Estimated by a model fitted to DFT

Compound; Space group; Case; Method; Result
rutile tin dioxide; -; defect pair of a Sc-on-Sn substitution and an interstitial Co atom (Sc_Sn–Co_i); ML-HSE06; binding energy for (Sc_Sn–Co_i)^+2 formed from Sc_Sn^0 + Co_i^+2 (isolated defects minus complex) 1.6 eV
3C-SiC; F-43m; P on Si's site next to Sb on Si's site; ML-predicted HSE06; binding energy for neutral defects (isolated defects minus complex) -0.44 eV
carbon (C); Fd-3m; defect pair of a substitutional B atom and an interstitial O atom (B_C–O_i); estimated HSE06; binding energy for (B_C–O_i)^-1 formed from B_C^-1 + O_i^0 (isolated defects minus complex) 0.28 eV
beta-gallium oxide; C2/m; defect pair of a Zn-on-Ga substitution and an interstitial Mn atom (Zn_Ga–Mn_i); ML-HSE06; binding energy for (Zn_Ga–Mn_i)^+1 formed from Zn_Ga^-1 + Mn_i^+2 (isolated defects minus complex) 1.21 eV
bixbyite indium oxide; Ia-3; defect pair of a Be-on-In substitution and the O self-interstitial (Be_In–O_i); ML-estimated HSE06; binding energy for (Be_In–O_i)^+1 formed from Be_In^0 + O_i^+1 (isolated defects minus complex) 1.77 eV
wurtzite gallium nitride; P63mc; defect pair of a Si-on-Ga substitution and an interstitial Fe atom (Si_Ga–Fe_i); surrogate HSE06; binding energy for Fermi level in the middle of the gap (isolated defects minus complex) -0.5 eV
sinoite (disilicon dinitride oxide); -; defect pair of an As-on-N substitution and an As-on-Si substitution (AsN–AsSi); estimated HSE06; binding energy for (As_N–As_Si)^-1 formed from As_N^0 + As_Si^-1 (isolated defects minus complex) 1.16 eV
theta-alumina; -; defect pair of a Fe-on-Al substitution and a Mg-on-Al substitution (FeAl–MgAl); ML-HSE06; binding energy for (Fe_Al–Mg_Al)^+2 formed from Fe_Al^+2 + Mg_Al^0 (isolated defects minus complex) 0.52 eV
zircon-type ZrSiO4; -; defect pair of an Al-on-Zr substitution and a B-on-Si substitution (AlZr–BSi); ML-HSE06; binding energy for neutral defects (isolated defects minus complex) 1.18 eV
α-tin monoxide; -; defect pair of a N-on-O substitution and an interstitial C atom (N_O–C_i); ML-predicted HSE06; binding energy for neutral defects (isolated defects minus complex) 1.79 eV
zinc-blende SiGe; F-43m; Be on Ge's site next to Mg on Ge's site, an ordered alloy; ML-estimated HSE06; binding energy for (Be_Ge–Mg_Ge)^-4 formed from Be_Ge^-2 + Mg_Ge^-2 (isolated defects minus complex) -1.12 eV
2H-tungsten diselenide; -; defect pair of a Br-on-Se substitution and a W vacancy defect (BrSe–VW); ML-HSE06; binding energy for (Br_Se–Vac_W)^-2 formed from Br_Se^+1 + Vac_W^-3 (isolated defects minus complex) 1.93 eV